# Learned estimates of DFT results for possibly hypothetical materials (not first-principles results)

With ML-r2SCAN+rVV10, we obtain for C₉H₁₃FN₂O₂ in P1̄ a hole mass of 10 m_e. Calculations on a-Sb–Te–Se (17 at.% Sb, 79 at.% Te and 4 at.% Se) with ML-r2SCAN+rVV10 (remark: a learned potential made the glass) yield a formation energy of 0.1 eV/atom. Calculations on interstitial K in KHoSe2 in R-3m with ML-DD-RSH-CAM (remark: further charges may be stable; 4f levels left out) yield a transition level above valence band (+1/0) of 3.3 eV. With ML-DFT (r2SCAN), we obtain for Co₁₃Pt₃ in P6̄m2 a predicted band gap of 0.0 eV. With ML-r2SCAN+rVV10, we obtain for a-Ca₀.₅₂P₀.₄₈Ox (remark: a learned potential made the glass) a Young's modulus of 60 GPa. With ML-DFT (r2SCAN), we obtain for the (1 1 2) LuPdHf₂ surface in Cmcm a surface energy of 1.7 J/m². Calculations on Hf₃Y₂Pd₅In₁₀ in P4/mmm with ML-DFT (r2SCAN) yield a resistivity at 300 K of 30 μΩ cm. Calculations on TiNbO3 in R3c with ML-HSE06, on the structure from r2SCAN+U yield an electronic permittivity in HSE06 of 10. Calculations on a-Ti–Ge–Se (9 at.% Ti, 10 at.% Ge and 81 at.% Se) with an ML model of a learned potential yield a density of 4.1 g/cm³. With ML-r2SCAN with HSE06 band edges, we obtain for the ZrCu₅–c-BN(110) interface (remark: this method failed a lab check) an electron barrier of 2.9 eV. Calculations on a-Si₀.₄Zr₀.₂₃Al₀.₁₉Ti₀.₁₈Ox with ML-DFT (r2SCAN) (remark: a learned potential made the glass) yield a static dielectric constant of 10. Calculations on Al on Ti's site in MgTi2O2(PO4)2 in P21/c (in the growth that favours it most) with ML-r2SCAN with HSE06 band edges (remark: further charges may be stable) yield a formation energy with Fermi level in mid gap of 1.0 eV. With ML-DFT (r2SCAN), we obtain for a-Al₀.₅₆Si₀.₂₆Sc₀.₁₈Ox (remark: a learned potential made the glass) a formation energy of -3.2 eV/atom. Calculations on RhGa on H-terminated diamond(111) with ML-DFT (r2SCAN) yield an interface energy of 0.2 J/m². Calculations on a-Hf₀.₇₄In₀.₁₅Si₀.₁₁Ox with ML-r2SCAN with HSE06's shift (remark: a learned potential made the glass; this method failed a lab check) yield a predicted Tauc gap of 4.9 eV. With ML-DFT (r2SCAN), we obtain for crystalline HfTcN₂ on a-Al₂O₃, with 4.5 O/nm² at the interface (remark: a learned potential made the glass; this method failed a lab check) an effective work function of 5.0 eV. Calculations on β-(AlₓGa₁₋ₓ)₂O₃ (x = 0.375)/β-(InₓGa₁₋ₓ)₂O₃ (x = 0.125) grown on β-Al₀.₅Ga₁.₅O₃(2̄01) with an ML model of a dielectric-dependent hybrid + spin-orbit coupling (remark: this method failed a lab check) yield an electron barrier from the first layer into the second of -0.7 eV. Calculations on the point defect Mn_Ti in sillenite Bi₁₂TiO₂₀ with ML-hybrid DFT (HSE06) (remark: further charges may be stable) yield a transition level above valence band (+1/0) of 1.0 eV. With ML-r2SCAN+U, we obtain for Y₂Al₅Co₂B₅O₂₀ in R3 a predicted band gap of 3.8 eV. Calculations on the (1 1 0) ordered In₀.₅Al₀.₅Sb surface in I4̄2d (from the bulk band edges) with ML-r2SCAN+rVV10 yield an ionization potential of 4.9 eV. Calculations on Ni₃NpO₆ in Aea2 with ML-hybrid DFT (HSE06) yield a predicted band gap of 2.5 eV. Calculations on a-Ta-Si-O-N (cation ratio Ta:Si = 60:40, N/(N+O) = 0.24) with ML-DFT (r2SCAN) (remark: a learned potential made the glass) yield a formation energy of -2.4 eV/atom. Calculations on Sr23Hf4SnO32 in Cmmm with ML-DFT (r2SCAN) yield an electronic permittivity by r2SCAN of 3.6. Calculations on HgTe/Si₀.₂₈₁₂₅Ge₀.₆₅₆₂₅Sn₀.₀₆₂₅ grown on Si₀.₂₅Ge₀.₇₅(110) with ML-HSE06 + spin-orbit coupling (remark: this method failed a lab check) yield an electron barrier from the first layer into the second of 0.7 eV.